amorphous Ti–Pb–Nb–O (24.7 at.% Ti, 6.3 at.% Pb, 3.8 at.% Nb and 65.2 at.% O) was studied in ML-r2SCAN+rVV10 (remark: a learned potential made the glass), where its formation energy equals -3.01 eV/atom.
a-La0.8Al0.2O1.5 on a 1L-WS2 substrate was studied in ML-r2SCAN with hybrid band edges (remark: a learned potential made the glass; this method failed a lab check), where its electron barrier equals 3.41 eV.
Cs3PdPb4 in Pmmn was studied in ML-DFT (r2SCAN), where its energy of formation equals -0.35 eV per atom.
KNaAgF6 in C2 was studied in ML-DFT (r2SCAN), where its bulk modulus equals 27.2 GPa.
H vacancy in C5H5LiClN3O3 in P21212 was studied in ML-r2SCAN+rVV10 with HSE06 band edges (remark: further charges may be stable), where its transition level above valence band (0/-1) equals 2.11 eV.
Tl3AsO4 in P63 was studied in ML-DFT (r2SCAN) (remark: without LO-TO splitting), where its top optical phonon equals 792 cm⁻¹.
Within ML-r2SCAN+rVV10 with HSE06 band edges, LaZn5(10-10) (P6/mmm) on top of ZnS(110) (F-43m), coincidence cell 2 (remark: this method failed a lab check) is found to have an electron barrier of 1.25 eV.
Within ML-r2SCAN with HSE06's shift, amorphous Al–Ti–Hf–O (15.4 at.% Al, 11.8 at.% Ti, 8.6 at.% Hf and 64.1 at.% O) (remark: a learned potential made the glass; this method failed a lab check) is found to have an estimated Tauc gap of 4.30 eV.
Within ML-DFT (r2SCAN), SrS2O7 in Pa-3 (remark: without LO-TO splitting) is found to have a top optical phonon of 1315 cm⁻¹.
Within ML-r2SCAN with HSE06 band edges, Gd on Na's site in RbNa2BO3 in Pmmn (remark: further charges may be stable; 4f levels left out) is found to have a transition level above valence band (+1/0) of 4.68 eV.
amorphous GeAsTeSe (atomic ratio Ge:As:Te:Se = 45:21:10:24) was studied in ML-hybrid DFT (HSE06) (remark: a learned potential made the glass), where its estimated gap without tail states equals 1.51 eV.
Be diffusing interstitially in BeAl2SiAs4 in I-4 (ion charge: 3, path: the easiest) was studied in ML-r2SCAN on a learned potential's paths, where its migration barrier equals 0.62 eV.